Estimates, from a fitted model

NaBiMoWO$_8$'s ML-estimated static dielectric constant is 31.2.

TbPtSb's ML-estimated band gap is 0.26 electronvolts.

LiVGeO$_5$'s ML-estimated high-frequency permittivity is 3.4.

Cs$_2$Sm$_2$Nb$_5$InO$_{18}$'s ML-estimated static dielectric constant is 85.

LuSeIO$_3$'s ML-estimated band gap is 3.8 electronvolts.

TiMnGa's ML-estimated hardness is 5.3 GPa.

LaCdGa (P-62m)'s ML-estimated lattice constant c is 0.51 nm.

Ca$_3$Hf$_3$SnP$_3$F$_{29}$'s ML-estimated linear thermal expansion coefficient is 6.9 ×10⁻⁶ K⁻¹.

VIn$_7$Pt$_2$'s ML-estimated Debye temperature θ_D is 134 kelvins.

C$_2$HO$_2$Cl$_{2.94}$Br$_{0.06}$'s ML-estimated band gap is 2.9 electronvolts.

GeS$_{0.9}$Se$_{0.1}$'s ML-estimated band gap is 1.6 electronvolts.

Zn$_2$SiSe$_4$ (space group I$\bar{4}$2m, tetragonal)'s ML-estimated atomic volume is 23.4 Å³/atom.

B$_{0.6}$In$_{0.4}$ (Fd$\bar{3}$m, cubic)'s ML-estimated Debye temperature θ_D is 361 kelvins.

LaTmSe$_3$'s ML-estimated band gap is 1.5 electronvolts.

Pb$_{1.99}$Sr$_{0.01}$OS's ML-estimated band gap is 3.5 electronvolts.

SmPtHf's ML-estimated Debye temperature θ_D is 160 kelvins.